# Values estimated by a neural network for real and hypothetical materials (not simulated directly)

Formula; Space group; Case; Theory; Remark; Result
NaNbO3/Ba0.5Ca0.5ZrO3 heterojunction, coherently strained to (001)-oriented Ca0.5Pb0.5HfO3; -; -; an ML model of a dielectric-dependent hybrid + SOC; this method failed a lab check; ΔEv (first layer relative to the second layer) 0.7 eV
ZnBe2B2O6; #70; 300 K; ML-DFT-r2SCAN; -; monoisotopic lattice thermal conductivity 8 W/m-K
crystalline Hf3Tl in contact with a-ZrO2, with 4.5 interfacial O atoms per nm²; -; -; ML-DFT-r2SCAN; "a learned potential made the glass; this method failed a lab check"; effective work function 3.5 eV
GaLa2N3; #15; vacancy on the Ga sublattice; ML-DFT-HSE06; further charges may be stable; E(−/0) - E_VBM 1.3 eV
Au2Ag2Ga2Zn3; #216; -; ML-DFT-r2SCAN; -; resistivity ρ at 300 K 13 μΩ·cm
PbSrS2; #141; -; ML-r2SCAN, without spin-orbit coupling; -; electron effective mass 0.24 m_e
In; Im-3m; dilute Mn solute; ML-DFT-r2SCAN; -; solution enthalpy referenced to the pure solute element 0.4 eV
LaSrSbTe; #160; Sb-on-Te antisite defect, under the most favorable growth conditions for the defect; ML-r2SCAN+rVV10 with HSE06 band edges; further charges may be stable; defect formation enthalpy with the Fermi energy at midgap 0.0 eV